| crystal | symmetry | system | theory | remark | result |
|---|---|---|---|---|---|
| 1L HfS2/Ag(110) interface | - | - | ML-r2SCAN+rVV10 | - | rigid work of separation 0.82 J m-2 |
| layered perovskite BaLa4Ti4O15 | - | - | ML-DFT-r2SCAN | - | electronic contribution to the dielectric constant 5.46 |
| EuAgP4O12 | Pbcn | - | ML-r2SCAN+U | - | valence-band hole effective mass 16.3 m₀ |
| ZnSe/Al0.5Ga0.5As0.75P0.25 interface on a (001) GaAs substrate | - | - | ML-HSE06 with spin–orbit coupling | this method failed a lab check | CBO (Al0.5Ga0.5As0.75P0.25 relative to ZnSe) 0.23 eV |
| melt-quenched amorphous (TiO2)0.658(La2O3)0.195(Ta2O5)0.148 | - | - | ML-r2SCAN+rVV10 | a learned potential made the glass | modulus of elasticity in tension 100 GPa |
| CaZrO3/LaAl0.5Ga0.5O3 interface on a (001) Ba0.5Sr0.5Sn0.25Ge0.75O3 substrate | - | - | an ML model of a dielectric-dependent hybrid with spin–orbit coupling | this method failed a lab check | CBO (LaAl0.5Ga0.5O3 relative to CaZrO3) -0.12 eV |
| Lu8Hf3Cd5Se22S | P2_1 | point defect Se_Hf, in the growth environment that most promotes this defect | ML-r2SCAN with HSE06 band edges | further charges may be stable | formation energy with the Fermi level at midgap 1.64 eV |
| melt-quenched amorphous (Al2O3)0.282(MgO)0.513(TiO2)0.205 | - | - | ML-r2SCAN+rVV10 | a learned potential made the glass | E_form -3.14 eV per atom |
| HoAlO3 | R-3c | - | ML-DFT-r2SCAN | without LO-TO splitting | highest phonon wavenumber at q = 0 (without LO–TO splitting) 774 cm-1 |
| Sb(0001) deposited on cubic La(111) | - | - | ML-r2SCAN+rVV10 | this method failed a lab check | ideal work of separation (W_sep) 1.81 J m-2 |
| β-Al0.5In0.25Ga1.25O3/β-Al1.5In0.5O3 interface on a (010) β-Ga2O3 substrate | - | - | an ML model of a dielectric-dependent hybrid with spin–orbit coupling | this method failed a lab check | CBO (β-Al1.5In0.5O3 relative to β-Al0.5In0.25Ga1.25O3) 0.58 eV |
| TlSbTe2(10-14) deposited on cubic HfO2(111) | - | - | ML-r2SCAN+rVV10 | this method failed a lab check | ideal work of separation (W_sep) 0.40 J m-2 |
| Tb2IrO5 | I4/m | - | ML-r2SCAN and PBEsol+U | - | electronic contribution to the dielectric constant 9.7 |
| melt-quenched amorphous Si19Te49Se32 (at.%) | - | - | ML-r2SCAN with HSE06's shift | a learned potential made the glass; this method failed a lab check | predicted Tauc-plot optical bandgap 0.95 eV |
| Si0.25Ge0.75/Sn interface on a (110) Si0.25Ge0.75 substrate | - | - | ML-HSE06 with spin–orbit coupling | this method failed a lab check | VBO (Si0.25Ge0.75 relative to Sn) -0.42 eV |
| OsO2 on c-BN(110) | - | - | ML-r2SCAN with HSE06 band edges | this method failed a lab check | Schottky barrier to the conduction band 4.36 eV |
| Rb2HgO2(001) deposited on CuInS2(110) | - | - | ML-r2SCAN+rVV10 | this method failed a lab check | ideal work of separation (W_sep) 0.26 J m-2 |
| Si0.9375Ge0.0625/Si0.5Ge0.5 on Ge(001) | - | - | ML-HSE06 with spin–orbit coupling | this method failed a lab check | VBO (Si0.9375Ge0.0625 relative to Si0.5Ge0.5) -0.20 eV |
| LaHf6Ni4Pd11 | Cmmm | - | ML-DFT-r2SCAN | - | heat of formation -0.73 eV per atom |
| β-Ga2O3(-201)–ScPd3 interface | - | - | ML-DFT-r2SCAN | - | interfacial energy σ -0.67 J m-2 |
| melt-quenched amorphous Si24Te8Se68 (at.%) | - | - | ML-r2SCAN+D3 | a learned potential made the glass | predicted bandgap without tail states 1.89 eV |
| C26H34N4 | P-1 | - | ML-r2SCAN+rVV10 | - | heat of formation -0.06 eV per atom |
| KNb(AsO4)2 | P-3 | - | ML-DFT-r2SCAN | - | electron effective mass 1.67 m₀ |
| BiCu3Co4O12 | Im-3 | - | ML-r2SCAN+U | - | electron effective mass 2.45 m₀ |